Rough figures, taken from calculations and perturbed at random

compound & space group & system & functional & remark & result \\
\hline
La2O3 & P-3m1 & fluorine hopping via vacancies, hexagonal, on O's site, paired with a vacancy of O, charge +3 & approximate r2SCAN & The guest and the vacancy have formal charges of one sign, so they may repel, and be kept together only by the definition & migration energy (within the (0 0 1) plane) 0.96 eV \\
wurtzite AlN & - & single Ge atom replacing Al directly beside one Sc atom in place of a host Al atom & approximate HSE06 & some electrons of Ge_Al–Sc_Al(-2) may be the host's own & transition level below conduction band (-1/-2) 0.21 eV \\
zinc-blende SiGe & F-43m & F interstitial as a nearest neighbour of the O interstitial, an ordered alloy & approximate HSE06 & F_i(+1) can rearrange into a lower defect; F_i can rearrange into a lower defect & reaction energy gain for F_i(+1) + O_i(0) → F_i–O_i(+1) 1.33 eV \\
monoclinic HfO2 & - & complex of one C atom in place of a host O atom and a single W atom replacing Hf at nearest-neighbour separation & approximate HSE06 & C_O–W_Hf can rearrange into a lower defect & complex binding energy, C_O(-1) + W_Hf(+1) → C_O–W_Hf(0) 3.21 eV \\